V14Zn6GaRhO35 (space group No. 12) was studied in ML-HSE06, where its ε∞ equals 5.3.

K4La7YAg4S16 (space group No. 111) was studied in ML-HSE06, where its ε∞ equals 5.3.

Within ML-HSEsol, CsZnSbAs2 (space group No. 115) is found to have an ε∞ of 10.

Na3P3O6N3H3·H2O (space group No. 5) was studied in ML-HSE06, where its ε∞ equals 2.4.

Within ML-r2SCAN, Ca2Mg2CuAs3 (space group P63/mmc) is found to have an ε∞ of 9.

La2Si2O7 (lanthanum pyrosilicate) (space group No. 71) was studied in ML-r2SCAN, where its r2SCAN-calculated ε_inf equals 3.3.

Within ML-r2SCAN, Zn3BeO4 (space group No. 31) is found to have an ε∞ of 3.8.

Within ML-HSE06, on the structure from r2SCAN+U, Ba4SrFeTa2O12 (space group No. 8) is found to have an ε∞ of 4.5.